Estimated by a model fitted to DFT

| crystal | functional | remark | work of separation [J/m^2] |
|---|---|---|---|
| NiB (110) (Cmcm)/TiAl (110) (P4/mmm) | ML-r2SCAN+rVV10 | - | 4.23 |
| CdP2 (110) (Pna21)/AlGaN2 (100) (Pmc21) [wurtzite (11-20)] | ML-r2SCAN+rVV10 | - | 0.94 |
| TaAs (101) (I41md)/SrBiO3 (10-1) (P21/c) | ML-r2SCAN+rVV10 | this method failed a lab check: work of separation | 2.94 |
| Pm-3m ZrIr3(111) on Pmmn RuB2(100) | ML-r2SCAN+rVV10 | - | 4.67 |